# A fitted model's guesses for real and hypothetical materials (not first-principles results)

C8H12O2 (P-1), (010) surface | ML-RPBE | adsorption energy of H by RPBE 1.08 eV
TaNb24PdRuRh3 (Fmmm), (111) surface | ML-RPBE | adsorption energy of H by RPBE -0.82 eV
tetragonal aluminum cadmium hydride (Al2CdH2) (I4/mmm), (103) surface | ML-RPBE | adsorption energy of H by RPBE 0.15 eV
(0001)-oriented trigonal Rh4PdIn3UZr4 surface (P-3m1) | ML-RPBE | adsorption energy of O by RPBE -1.57 eV
orthorhombic lanthanum zinc oxide (La3ZnO6) (Imm2), (312) surface | ML-r²SCAN | adsorption energy of N by r2SCAN 1.19 eV
RbBS3 (P21/c), (010) surface | ML-RPBE | adsorption energy of H by RPBE 1.10 eV
orthorhombic dysprosium nickel selenide (DyNi5Se2) (Fmmm), (117) surface | ML-r²SCAN | adsorption energy of O by r2SCAN -0.49 eV
Tb5S4 (I4/m), (100) surface | ML-r²SCAN | adsorption energy of H by r2SCAN -0.82 eV
(10-14)-oriented rhombohedral Sc2GeSe surface (R-3m) | ML-BEEF-vdW, on RPBE's structures | adsorption energy of O by BEEF-vdW -0.92 eV
monoclinic Zr2AuGa2 intermetallic (C2/m), (31-3) surface | an ML model of the study of adsorption in HSE06+D4 (starting from r2SCAN's structures) | adsorption energy of NH by HSE06+D4 -1.59 eV
InPt2Ru3O12 (Cmm2), (010) surface | an ML model of the study of adsorption in HSE06+D4 (starting from r2SCAN's structures) | adsorption energy of O by HSE06+D4 2.76 eV
(10-1)-oriented triclinic MoSnRe4Nd8O26 surface (P-1) | ML-RPBE | adsorption energy of N by RPBE 0.54 eV
cubic lithium cadmium germanide (Li2CdGe) (Fm-3m), (210) surface | ML-r²SCAN | adsorption energy of Cl by r2SCAN -2.04 eV
(001)-oriented tetragonal Sc2Y2Si2N surface (I4/mmm) | an ML model of the study of adsorption in HSE06+D4 (starting from r2SCAN's structures) | adsorption energy of OH by HSE06+D4 -1.53 eV
Fe2Ag3B (P3121), (21-30) surface | an ML model of the study of adsorption in HSE06+D4 (starting from r2SCAN's structures) | adsorption energy of O by HSE06+D4 -0.34 eV
cubic NiCu intermetallic (Pm-3m), (110) surface | ML-r²SCAN | adsorption energy of H by r2SCAN -0.66 eV